# Values estimated by a neural network for known or invented materials

ML-r²SCAN run on VAlO₄ (C2/m), 300 K finished: isotopically pure κph = 13.3 W/mK